Machine-learning estimates, not calculations

1. Fm-3m LaMg3(111) on R-3m KErTe2(0001): surrogate r²SCAN+rVV10 (remark: this method failed a lab check: work of separation) separation work 0.7 J m⁻²
2. Fm-3m Rh(110) on I-42d CuInSe2(110): surrogate r²SCAN+rVV10 (remark: this method failed a lab check: work of separation) separation work 2.5 J m⁻²
3. cubic YPd3(111) on an inverse perovskite Ti3InN(100) substrate: surrogate r²SCAN+rVV10 separation work 2.9 J m⁻²
4. hexagonal Ta2AlC(0001) on a monoclinic Pt6Si5(001) substrate: surrogate r²SCAN+rVV10 separation work 4.8 J m⁻²